A fitted model's guesses (not calculations):

Compound  Space group  System  Functional  Remark  Result
WSi2(110)/PtSe2 monolayer  -  -  ML-r²SCAN+rVV10 with HSE06 band edges  this method failed a lab check  electron injection barrier 0.91 eV
trigonal zinc zirconium nitride ZnZrN2  P3m1, #156  vanadium substituting for Zr  ML-r²SCAN with HSE06 band edges  further charges may be stable  E(-/0) - E_VBM 1.75 eV
NiGa/GaP(100) contact  -  -  ML-r²SCAN with HSE06 band edges  this method failed a lab check  electron injection barrier 1.26 eV
monoclinic magnesium beryllium sulfide MgBe2S3  Cc, #9  Cl substituting for S  ML-hybrid DFT (HSE06)  further charges may be stable  E(0/+) - E_VBM 3.88 eV